ML estimates for known or invented materials (not first-principles results)

Calculations on MgSi2Se5 [Pmma] with ML-r2SCAN+rVV10 yield a bulk modulus B of 24.2 GPa.
Calculations on C2/c CaAl4O7(11-1) on Pm-3m BaSnO3(110), fit 4 with ML-r2SCAN+rVV10 with HSE06 band edges yield a VBO (CaAl4O7 relative to BaSnO3) of 0.12 eV.
Calculations on the (010) surface of Sm2Ti2In6Si3Sn3 [Pmmm] with ML-r2SCAN+rVV10 yield a surface energy of 0.86 J/m².
With ML-DFT (r2SCAN), we obtain for MnGe23W2N34 [P321] a bulk modulus B of 162 GPa.
With ML-r2SCAN with HSE06 band edges, we obtain for the point defect Sn_B in BAs [F-43m] (growth conditions most conducive to defect formation) (remark: further charges may be stable) a formation energy ΔE_f with the Fermi level at the center of the bandgap of 3.16 eV.
With ML-DFT (r2SCAN), we obtain for NbRh on Si(111) an interfacial energy γ of -0.69 J/m².
Calculations on RuAl(110) on a B-terminated ZrB2(0001) substrate with ML-r2SCAN+rVV10 (remark: this method failed a lab check) yield a work of separation of 5.10 J/m².
Calculations on the (11-3) surface of TaNb3N5 [Cm] with an ML model of the study of adsorption in HSE06+D4 (starting from r2SCAN's structures) yield a ΔE_ads of H (HSE06-D4) of -0.34 eV.